Crystal, Symmetry, System, Functional, Remark, Result
ZnAl₂O₄, #74, "Al on the Zn site (AlZn), at the allowed chemical potentials that minimize its formation energy", ML-r2SCAN with HSE06 band edges, further charges may be stable, defect formation energy E^f for a mid-gap Fermi level -0.6 eV
BaSnSi3O9, P-6c2, "K on Ba's site, in the growth that favours it most", ML-r2SCAN with HSE06 band edges, further charges may be stable, defect formation energy E^f for a mid-gap Fermi level 0.2 eV
Li₂Sn₂O₃, #166, H interstitial defect (Hᵢ), "an ML model of the study of a defect (r2SCAN, against HSE06's band edges)", further charges may be stable, defect formation energy at mid-gap under the most favorable growth conditions 1.5 eV
ZnSiAs₂, #122, "Li incorporated on the Zn sublattice (LiZn), at the allowed chemical potentials that minimize its formation energy", ML-r2SCAN with HSE06 band edges, further charges may be stable, defect formation energy E^f for a mid-gap Fermi level 0.0 eV